## Ba2Y3GaFe6As7 in Cmme
ML-DFT-r2SCAN results
incompressibility: 72 GPa

## Ba4Er4Cu4Se3S9 in P1
ML-HSE06 with spin-orbit coupling where it matters, over all directions results
effective mass of electrons: 0.57 m_0

## FeNi contact on β-Ga2O3(100)
ML-DFT-r2SCAN results
interface energy E_int: 2.67 J m⁻²

## B3Co21La5 in Cm, No. 8, (100) surface
an ML model of the study of adsorption in HSE06 (starting from r2SCAN's structures) results
energy of adsorption of OH from the Heyd–Scuseria–Ernzerhof (HSE06) functional: -1.75 eV

## Ir(111) on KCl(001) (rock salt structure)
ML-r2SCAN+rVV10 with HSE06 band edges results
n-type SBH: 3.60 eV

## Mg3O2S in Cc, No. 9
ML-DFT-r2SCAN results
modulus of rigidity (G): 35.1 GPa

## bilayer of ThTe2Br2
ML-r2SCAN+rVV10 results
remark: this method failed a lab check
work of separation: 0.229 J m⁻²

## Cd3Gd2Ge6O24Y4 in Fdd2, No. 43
ML-DFT-HSE06 results
ion-clamped dielectric constant: 3.55